Surrogate-model predictions

[ML-r2SCAN+rVV10] Ba(110) on Ti-terminated 312 MAX-type Ti₃AlC₂(0001) (remark: this method has passed no lab check, and failed one on pairs that react): work of separation = 1.71 J/m²
[ML-r2SCAN+rVV10] Ti(0001) on rock salt-type HfN(110) (remark: this method has passed no lab check, and failed one on pairs that react): work of separation = 4.56 J/m²